{"compound": "a-Hf-Nb-O-N (cation ratio Hf:Nb = 52:48, N/(N+O) = 0.2)", "method": "ML-r2SCAN+rVV10", "remark": "a learned potential made the glass", "ΔE_form [eV per atom]": -2.9}
{"compound": "a-TaHfSrOx (Ta:Hf:Sr = 43:37:20)", "method": "ML-r2SCAN+rVV10", "remark": "a learned potential made the glass", "ΔE_form [eV per atom]": -3.4}
{"compound": "a-Ta–Bi–Sb–Se (29 at.% Ta, 10 at.% Bi, 22 at.% Sb and 39 at.% Se)", "method": "ML-r2SCAN+rVV10", "remark": "a learned potential made the glass", "ΔE_form [eV per atom]": -0.4}
{"compound": "a-PBOx (P:B = 66:34)", "method": "ML-r2SCAN+rVV10", "remark": "a learned potential made the glass", "ΔE_form [eV per atom]": -2.3}
{"compound": "a-Si–Te (51 at.% Si and 49 at.% Te)", "method": "ML-r2SCAN+rVV10", "remark": "a learned potential made the glass", "ΔE_form [eV per atom]": 0.1}
{"compound": "a-Hf-Zr-Lu-Si-O-N (cation ratio Hf:Zr:Lu:Si = 51:29:12:8, N/(N+O) = 0.3)", "method": "ML-r2SCAN+rVV10", "remark": "a learned potential made the glass", "ΔE_form [eV per atom]": -3.0}
{"compound": "amorphous Ag19As76Ge5", "method": "ML-r2SCAN+rVV10", "remark": "a learned potential made the glass", "ΔE_form [eV per atom]": 0.1}
{"compound": "a-SiWBaOx (Si:W:Ba = 59:33:8)", "method": "ML-r2SCAN+rVV10", "remark": "a learned potential made the glass", "ΔE_form [eV per atom]": -2.7}
{"compound": "a-Al–Ge–S (12 at.% Al, 21 at.% Ge and 67 at.% S)", "method": "ML-r2SCAN+rVV10", "remark": "a learned potential made the glass", "ΔE_form [eV per atom]": -0.5}
{"compound": "a-Si-Al-B-O-N (cation ratio Si:Al:B = 50:30:20, N/(N+O) = 0.6)", "method": "ML-r2SCAN+rVV10", "remark": "a learned potential made the glass", "ΔE_form [eV per atom]": -1.8}
{"compound": "a-Si–Sb–P–Te (8 at.% Si, 51 at.% Sb, 9 at.% P and 32 at.% Te)", "method": "ML-r2SCAN+rVV10", "remark": "a learned potential made the glass", "ΔE_form [eV per atom]": 0.1}
{"compound": "a-Si-Al-Zr-O-N (cation ratio Si:Al:Zr = 76:15:9, N/(N+O) = 0.32)", "method": "ML-r2SCAN+rVV10", "remark": "a learned potential made the glass", "ΔE_form [eV per atom]": -2.4}
{"compound": "a-HfSiMgAlOx (Hf:Si:Mg:Al = 49:33:10:8)", "method": "ML-r2SCAN+rVV10", "remark": "a learned potential made the glass", "ΔE_form [eV per atom]": -3.4}
{"compound": "a-Si-Ba-O-N (cation ratio Si:Ba = 90:10, N/(N+O) = 0.4)", "method": "ML-r2SCAN+rVV10", "remark": "a learned potential made the glass", "ΔE_form [eV per atom]": -2.2}
{"compound": "a-Ge–Si–Se (38 at.% Ge, 22 at.% Si and 40 at.% Se)", "method": "ML-r2SCAN+rVV10", "remark": "a learned potential made the glass", "ΔE_form [eV per atom]": -0.1}
{"compound": "a-Ge–Te (58 at.% Ge and 42 at.% Te)", "method": "ML-r2SCAN+rVV10", "remark": "a learned potential made the glass", "ΔE_form [eV per atom]": 0.1}